Rough figures, taken from calculations and perturbed at random

We ran approximate DFT (r2SCAN) on V_N-mediated P_N diffusion in zinc blende BN in #216 (charge state +1) and found that its migration barrier (in all three dimensions) is 7.72 eV.

When Ca_i migration in bulk 2H-MoS2 in #194 (charge state +2) is calculated with approximate DFT (r2SCAN) (remark: r2SCAN's barrier changed by -0.28 eV from the smaller supercell to the larger, so it may not be converged in the cell's size), the migration barrier (within the (0 0 1) plane) is 1.32 eV.

When V_Ti-mediated Re_Ti diffusion in TiN is calculated with approximate DFT (r2SCAN), the migration barrier (in all three dimensions) is 3.79 eV.

When vanadium migration by the interstitial mechanism in AlAs in F-43m (zinc-blende, charge +2, unpaired electrons: 3) is calculated with approximate hybrid DFT (HSE06), the migration barrier (in all three dimensions) is 1.84 eV.

We ran approximate DFT (r2SCAN) on Ca_i migration in 3C-SiC in #216 (charge state +2) and found that its migration barrier (in all three dimensions) is 1.51 eV.

When Co_i migration in polar orthorhombic HfO2 in #29 (charge state +3) is calculated with approximate DFT (r2SCAN) (remark: At the highest saddle the closed shell isn't the lowest electronic state; If the spin changes on the way, to 4 unpaired electrons, the barrier in r2SCAN could be as low as 2.86 eV; If the spin changes on the way, to 4 unpaired electrons, the barrier in HSE06 could be as low as 2.84 eV; If the spin changes on the way, to 2 unpaired electrons, the barrier in r2SCAN in the smaller cell could be as low as 3.11 eV), the migration barrier (along [0 0 1]) is 3.44 eV.

When N migration by the interstitial mechanism in YF3 in Pnma (orthorhombic, charge -3) is calculated with approximate DFT (r2SCAN) (remark: r2SCAN's barrier changed by +0.31 eV from the smaller supercell to the larger, so it may not be converged in the cell's size), the migration barrier (along [0 0 1]) is 1.46 eV.

We ran approximate hybrid DFT (HSE06) on C_i migration in rhombohedral TaLiO3 in #161 (charge state +4) (remark: In r2SCAN a form with the displaced host atom further from the guest, or the host further rearranged, lies up to 0.2 eV below the lowest compact form) and found that its migration barrier (in all three dimensions) is 1.84 eV.